Na3RuH7 [P42/mnm, tetragonal] / ML-r2SCAN meta-GGA / electron polaron binding: 145 meV
GdCd4Ag2F13 [Cmcm, orthorhombic] / ML-r2SCAN meta-GGA / electron polaron binding: 146 meV
Na2GeAs2 [Ibam] / ML-r2SCAN+rVV10 and r2SCAN / electron polaron binding: 27 meV
NOF3 [Fmm2, orthorhombic] / ML-r2SCAN+rVV10 and r2SCAN / electron polaron binding: 247 meV
BaLaAgS3 [Cmcm, orthorhombic] / ML-r2SCAN+rVV10 and r2SCAN / electron polaron binding: 63 meV
BaHfWO6 [P-31c, trigonal] / ML-r2SCAN meta-GGA / electron polaron binding: 310 meV
KCoO2 [Pnnm, orthorhombic] / ML-r2SCAN+U / electron polaron binding: 193 meV
Sr2CaSe3 [P-3m1, trigonal] / ML-r2SCAN+rVV10 and r2SCAN / electron polaron binding: 46 meV
Mg3MoSeO9 [P-1, triclinic] / ML-r2SCAN meta-GGA / electron polaron binding: 306 meV
Y2WO6 [P42/mnm] / ML-r2SCAN meta-GGA / electron polaron binding: 303 meV
Ca2La2Zn8O13 [P212121] / ML-r2SCAN meta-GGA / electron polaron binding: 100 meV
Al2Ge2O7 [P21/c, monoclinic] / ML-r2SCAN meta-GGA / electron polaron binding: 142 meV
Cs4Hf3Co3HgBi3As2 [P21, monoclinic] / ML-r2SCAN meta-GGA / electron polaron binding: 24 meV
RbZnAs [P-6m2] / ML-r2SCAN+rVV10 and r2SCAN / electron polaron binding: 7 meV
Ba3La3HfBiS8 [Cm, monoclinic] / ML-r2SCAN+rVV10 and r2SCAN / electron polaron binding: 41 meV
GePt(CN)4 [P42/mcm] / ML-r2SCAN meta-GGA / electron polaron binding: 97 meV
HfTh2Mg9O15 [Pbcm] / ML-r2SCAN meta-GGA / electron polaron binding: 178 meV
Pr2C2O7 [Fd-3m, cubic] / ML-r2SCAN meta-GGA / electron polaron binding: 252 meV
Cs2PbMgTe4 [I-42m] / ML-r2SCAN+rVV10 and r2SCAN / electron polaron binding: 14 meV
MgSe [P63mc, hexagonal] / ML-r2SCAN+rVV10 and r2SCAN / electron polaron binding: 30 meV
CsInO2 [Fd-3m, cubic] / ML-r2SCAN meta-GGA / electron polaron binding: 80 meV
CaAgAs [P63/mmc, hexagonal] / ML-r2SCAN+rVV10 and r2SCAN / electron polaron binding: 5 meV
LiMg2AlS4 [I-42m, tetragonal] / ML-r2SCAN meta-GGA / electron polaron binding: 57 meV
Tl6MoO6 [R-3, rhombohedral] / ML-r2SCAN meta-GGA / electron polaron binding: 76 meV
Zn2Si3O8 [C2/m, monoclinic] / ML-r2SCAN meta-GGA / electron polaron binding: 152 meV
PbMgNF [R3m, rhombohedral] / ML-r2SCAN meta-GGA / electron polaron binding: 79 meV
Ho2HgO4 [C2/m, monoclinic] / ML-r2SCAN meta-GGA / electron polaron binding: 160 meV
Mn2Hf3O8 [P4332] / ML-r2SCAN meta-GGA / electron polaron binding: 136 meV
As2O5 [Pmmn, orthorhombic] / ML-r2SCAN meta-GGA / electron polaron binding: 113 meV
Y2ZnO4 [Pnma, orthorhombic] / ML-r2SCAN meta-GGA / electron polaron binding: 135 meV
MgCl2 [R-3m] / ML-r2SCAN+rVV10 and r2SCAN / electron polaron binding: 85 meV
Zr2N2S [P-3m1] / ML-r2SCAN meta-GGA / electron polaron binding: 48 meV